Estimated by a model fitted to DFT

HfO2 [Pca21, orthorhombic], complex of a vanadium interstitial and a substitutional sulfur impurity at the oxygen site
functional: ML-estimated HSE06 hybrid DFT
remark: shallow levels aren't counted
charge-state transition level (5+/3+) under the CBM: 4.59 eV